Learned estimates of DFT results for materials that may not exist (not simulated directly)

We ran ML-r2SCAN+U, with HSE06's ε∞ on Sn3Ca3Li4Sb2O16 (space group No. 8) and found that its total (electronic + ionic) dielectric constant is 12.2.